Properties predicted by machine learning for materials that may not exist (not simulated directly):

We ran ML-DFT-r2SCAN on a neutral missing cadmium atom in triclinic KTiCd5 in #2 (Cd-rich) and found that its formation enthalpy is 0.74 eV.

We ran ML-DFT-r2SCAN on a neutral missing oxygen atom in monoclinic K5DyMo4O16 in #15 (O-rich) and found that its formation enthalpy is 4.83 eV.

When a neutral missing boron atom in monoclinic MgB9O in #5 (B-rich) is calculated with ML-DFT-r2SCAN, the formation enthalpy is 3.85 eV.

We ran ML-DFT-r2SCAN on a neutral missing titanium atom in orthorhombic Ti6Al5B4C6 in #63 (Ti-rich) and found that its formation enthalpy is 4.74 eV.

When a neutral missing platinum atom in tetragonal BaPt2Si4 in #139 (Pt-rich) is calculated with ML-DFT-r2SCAN, the formation enthalpy is 2.83 eV.

When a neutral N vacancy in Ba3WN4 in Pbca (N-rich) is calculated with ML-DFT-r2SCAN, the formation enthalpy is 3.12 eV.

We ran ML-DFT-r2SCAN on a neutral missing germanium atom in orthorhombic GeAuCa2 in #63 (Ge-rich) and found that its formation enthalpy is 1.77 eV.

We ran ML-DFT-r2SCAN on a neutral missing nickel atom in cubic PtNi3 in #221 (Ni-rich) and found that its formation enthalpy is 1.20 eV.

We ran ML-DFT-r2SCAN on a neutral missing nitrogen atom in rhombohedral RbHf7N8 in #166 (N-rich) and found that its formation enthalpy is 3.70 eV.

We ran ML-r2SCAN+rVV10 on a neutral missing yttrium atom in orthorhombic Y3Au4Zn2 in #38 (Y-rich) and found that its formation enthalpy is 3.11 eV.

We ran ML-DFT-r2SCAN on a neutral missing oxygen atom in rhombohedral ordered In0.625Al0.375ScO3 in #148 (O-rich) and found that its formation enthalpy is 5.01 eV.

When a neutral missing oxygen atom in orthorhombic PbLa2ZrO7 in #40 (O-rich) is calculated with ML-DFT-r2SCAN, the formation enthalpy is 1.96 eV.